amorphous Ge12Se67S21 / ML-r²SCAN+D3 (remark: a learned potential made the glass) / ΔEf: -0.01 eV atom⁻¹
amorphous As21Si7Te63Se9 / ML-r²SCAN+D3 (remark: a learned potential made the glass) / ΔEf: 0.06 eV atom⁻¹
amorphous Ge34Sb16Te39S11 / ML-r²SCAN+D3 (remark: a learned potential made the glass) / ΔEf: 0.01 eV atom⁻¹
amorphous 30.3La2O3·59.2SiO2·10.6Sc2O3 / ML-r²SCAN (remark: a learned potential made the glass) / ΔEf: -3.43 eV atom⁻¹
amorphous Sb30Se70 / ML-r²SCAN+D3 (remark: a learned potential made the glass) / ΔEf: -0.10 eV atom⁻¹
amorphous Mg50As39Ta11 oxide / ML-r²SCAN (remark: a learned potential made the glass) / ΔEf: -2.56 eV atom⁻¹
amorphous 94.7SiO2·2.6Ta2O5·2.6Sc2O3 / ML-r²SCAN (remark: a learned potential made the glass) / ΔEf: -2.95 eV atom⁻¹
amorphous Ga6Si24Te41Se29 / ML-r²SCAN+D3 (remark: a learned potential made the glass) / ΔEf: -0.17 eV atom⁻¹
amorphous Ge31As69 / ML-r²SCAN+D3 (remark: a learned potential made the glass) / ΔEf: -0.03 eV atom⁻¹
amorphous La44Si39Ta17 oxide / ML-r²SCAN (remark: a learned potential made the glass) / ΔEf: -3.33 eV atom⁻¹
amorphous Si0.93Sc0.07O1.13N0.557 / ML-r²SCAN (remark: a learned potential made the glass) / ΔEf: -2.24 eV atom⁻¹
amorphous 32.5La2O3·46.4TeO2·21.2MgO / ML-r²SCAN (remark: a learned potential made the glass) / ΔEf: -2.62 eV atom⁻¹
amorphous As34Sb41Te25 / ML-r²SCAN+D3 (remark: a learned potential made the glass) / ΔEf: 0.05 eV atom⁻¹
amorphous Si71Al20La9 oxide / ML-r²SCAN (remark: a learned potential made the glass) / ΔEf: -3.02 eV atom⁻¹
amorphous 37.2MgO·16.3Al2O3·30.2SiO2·16.3TiO2 / ML-r²SCAN (remark: a learned potential made the glass) / ΔEf: -3.02 eV atom⁻¹
amorphous 70.9TiO2·14.3La2O3·14.9SiO2 / ML-r²SCAN (remark: a learned potential made the glass) / ΔEf: -3.12 eV atom⁻¹
amorphous Al0.51Si0.49O1.122N0.415 / ML-r²SCAN (remark: a learned potential made the glass) / ΔEf: -2.44 eV atom⁻¹
amorphous Ga13Si11Te76 / ML-r²SCAN+D3 (remark: a learned potential made the glass) / ΔEf: -0.04 eV atom⁻¹
amorphous Ge22Si17Se61 / ML-r²SCAN+D3 (remark: a learned potential made the glass) / ΔEf: -0.28 eV atom⁻¹
amorphous Ga40Si60 / ML-r²SCAN+D3 (remark: a learned potential made the glass) / ΔEf: -0.50 eV atom⁻¹
amorphous Ge35Se65 / ML-r²SCAN+D3 (remark: a learned potential made the glass) / ΔEf: -0.18 eV atom⁻¹
amorphous 83Al2O3·17Sc2O3 / ML-r²SCAN (remark: a learned potential made the glass) / ΔEf: -3.21 eV atom⁻¹
amorphous Si0.55Y0.27Mg0.18O1.514N0.114 / ML-r²SCAN (remark: a learned potential made the glass) / ΔEf: -3.03 eV atom⁻¹
amorphous Ta54Si46 oxide / ML-r²SCAN (remark: a learned potential made the glass) / ΔEf: -2.93 eV atom⁻¹
amorphous 81SiO2·19Sc2O3 / ML-r²SCAN (remark: a learned potential made the glass) / ΔEf: -3.12 eV atom⁻¹
amorphous 55SiO2·45MgO / ML-r²SCAN (remark: a learned potential made the glass) / ΔEf: -2.93 eV atom⁻¹
amorphous Si39Sb9Te32Se20 / ML-r²SCAN+D3 (remark: a learned potential made the glass) / ΔEf: -0.07 eV atom⁻¹
amorphous Ga27S63Se10 / ML-r²SCAN+D3 (remark: a learned potential made the glass) / ΔEf: -0.36 eV atom⁻¹
amorphous 71.7GeO2·19.6MgO·8.7Sc2O3 / ML-r²SCAN (remark: a learned potential made the glass) / ΔEf: -2.44 eV atom⁻¹
amorphous Ga18Se82 / ML-r²SCAN+D3 (remark: a learned potential made the glass) / ΔEf: -0.18 eV atom⁻¹
amorphous Ga39Te33S28 / ML-r²SCAN+D3 (remark: a learned potential made the glass) / ΔEf: -0.44 eV atom⁻¹
amorphous Si0.38Y0.32La0.3O1.087N0.402 / ML-r²SCAN (remark: a learned potential made the glass) / ΔEf: -2.91 eV atom⁻¹